Surrogate-model predictions

## polar orthorhombic HfO2, Li on Hf's site next to Mg on Hf's site
ML-predicted HSE06 results
remark: shallow levels aren't counted
transition level above valence band (-1/-2): 1.66 eV

## alpha-Al2O3 (R-3c), first-neighbour pair formed by the Li-on-Al substitution and substitutional Mn on the Al site
estimated HSE06 results
remark: shallow levels aren't counted
+1/0 thermodynamic level (from VBM): 0.95 eV